At the ML-r2SCAN+rVV10 with HSE06 band edges level, a C_P center in ordered Ca₃As₁.₅P₀.₅ in P2₁/c, No. 14 (remark: further charges may be stable) shows a trap level Et − Ev (0/-1) of 0.99 eV.
According to ML-DD-RSH-CAM, a Cd_Mg center in MgAu₂F₈ in P2₁/c, No. 14 (remark: further charges may be stable) has a trap level Et − Ev (0/-1) of 6.01 eV.
At the ML-HSE06 hybrid DFT level, a Hᵢ center in ZnTiO₃ in R-3, No. 148 (remark: further charges may be stable) shows a trap level Et − Ev (0/-1) of 4.32 eV.
At the ML-HSE06 hybrid DFT level, a Mn_Th center in ThOS in P4/nmm, No. 129 (remark: further charges may be stable) shows a trap level Et − Ev (0/-1) of 0.13 eV.
According to ML-HSE06 hybrid DFT, a Mg_Sc center in SrAgScSe₃ in P2₁/m, No. 11 (remark: further charges may be stable) has a trap level Et − Ev (0/-1) of 0.03 eV.
According to ML-r2SCAN with HSE06 band edges, Y vacancy in KYMo2O8 in Pbcn (remark: further charges may be stable) has a trap level Et − Ev (0/-1) of 1.91 eV.
According to ML-r2SCAN+rVV10 with HSE06 band edges, In on O's site in SrIn2O4 in Fddd (remark: further charges may be stable) has a trap level Et − Ev (0/-1) of 3.11 eV.
According to ML-HSE06 hybrid DFT, a Ga_Si center in Ca₄MgSi₂N₆ in Fddd, No. 70 (remark: further charges may be stable) has a trap level Et − Ev (0/-1) of 0.51 eV.
At the ML-r2SCAN+rVV10 with HSE06 band edges level, a Mg_Y center in YAgTe₂ in P-42₁m, No. 113 (remark: further charges may be stable) shows a trap level Et − Ev (0/-1) of 0.01 eV.
At the ML-HSE06 hybrid DFT level, a Mo_V center in InVO₄ in Cmcm, No. 63 (remark: further charges may be stable) shows a trap level Et − Ev (0/-1) of 4.59 eV.
According to ML-HSE06 hybrid DFT, La on Sn's site in La2CoSnO6 in P21/c (remark: further charges may be stable) has a trap level Et − Ev (0/-1) of 0.60 eV.
According to ML-DD-RSH-CAM, a N_O center in ordered CuGa₀.₅Al₀.₅O₂ in P-3m1, No. 164 (remark: further charges may be stable) has a trap level Et − Ev (0/-1) of 1.55 eV.
According to ML-HSE06 hybrid DFT, B on Sb's site in NaSbH2Cl8 in P-1 (remark: further charges may be stable) has a trap level Et − Ev (0/-1) of 1.96 eV.
At the ML-r2SCAN with HSE06 band edges level, N on O's site in Sr5Ta4O15 in P-3m1 (remark: further charges may be stable) shows a trap level Et − Ev (0/-1) of 1.55 eV.
According to ML-HSE06 hybrid DFT, a S_Cu center in LaCuMgS₃ in Cmcm, No. 63 (remark: further charges may be stable) has a trap level Et − Ev (0/-1) of 0.96 eV.
According to ML-HSE06 hybrid DFT, an Oᵢ center in LuZnGaO₄ in P2/m, No. 10 (remark: further charges may be stable) has a trap level Et − Ev (0/-1) of 2.14 eV.